{"compound": "CdF2 (111)/SrBiO3 (011) interface", "method": "ML-r2SCAN+rVV10 with HSE06 band edges", "valence band offset Ev(film) − Ev(substrate) [eV]": -4.22}
{"compound": "BaMg2Sb2 (0001)/MgNb2O6 (010) interface", "method": "ML-r2SCAN+rVV10 with HSE06 band edges", "valence band offset Ev(film) − Ev(substrate) [eV]": 4.32}
{"compound": "SrBiO3 (011)/GaS (0001) interface", "method": "ML-r2SCAN+rVV10 with HSE06 band edges", "valence band offset Ev(film) − Ev(substrate) [eV]": 1.56}
{"compound": "NaBr (100)/MgCl2 (0001) interface", "method": "ML-r2SCAN+rVV10 with HSE06 band edges", "valence band offset Ev(film) − Ev(substrate) [eV]": 2.19}
{"compound": "PbBrF (001)/SrO (100) interface", "method": "ML-r2SCAN+rVV10 with HSE06 band edges", "valence band offset Ev(film) − Ev(substrate) [eV]": -2.46}
{"compound": "ferroelectric orthorhombic HfO2 (210)/Zn2PN3 (100) interface", "method": "ML-r2SCAN+rVV10 with HSE06 band edges", "valence band offset Ev(film) − Ev(substrate) [eV]": -1.55}
{"compound": "P-421m BaS3(100) on Pna21 CdP2(100)", "method": "ML-r2SCAN+rVV10 with HSE06 band edges", "valence band offset Ev(film) − Ev(substrate) [eV]": -0.79}
{"compound": "InGaP2 (001) [zincblende (100)]/RbI (100) interface", "method": "ML-r2SCAN+rVV10 with HSE06 band edges", "valence band offset Ev(film) − Ev(substrate) [eV]": 1.77}
{"compound": "F-43m LiZnN(110) on Pcca BiGaO3(010), fit 3", "method": "ML-r2SCAN+rVV10 with HSE06 band edges", "valence band offset Ev(film) − Ev(substrate) [eV]": 1.97}
{"compound": "R-3m BaNiF6(11-20) on Pnma SnSe(100)", "method": "ML-r2SCAN+rVV10 with HSE06 band edges", "valence band offset Ev(film) − Ev(substrate) [eV]": -3.52}
{"compound": "La4O4Se3 (100)/GaAs (110) interface", "method": "ML-r2SCAN+rVV10 with HSE06 band edges", "valence band offset Ev(film) − Ev(substrate) [eV]": -0.91}
{"compound": "R-3m RbLaO2(10-14) on Cmc21 Bi2SiO5(110)", "method": "ML-r2SCAN+rVV10 with HSE06 band edges", "valence band offset Ev(film) − Ev(substrate) [eV]": 0.54}
{"compound": "GaS (0001)/KCl (100) interface", "method": "ML-r2SCAN+rVV10 with HSE06 band edges", "valence band offset Ev(film) − Ev(substrate) [eV]": 1.25}
{"compound": "F-43m CuI(110) on R-3c Al2O3(01-12)", "method": "ML-r2SCAN+rVV10 with HSE06 band edges", "valence band offset Ev(film) − Ev(substrate) [eV]": 3.29}
{"compound": "La2Si2O7 (001)/BaSiO3 (001) interface", "method": "ML-r2SCAN+rVV10 with HSE06 band edges", "valence band offset Ev(film) − Ev(substrate) [eV]": 0.01}
{"compound": "GaAsO4 (01-12)/orthorhombic CsPbBr3 (010) interface", "method": "ML-r2SCAN+rVV10 with HSE06 band edges", "valence band offset Ev(film) − Ev(substrate) [eV]": -3.54}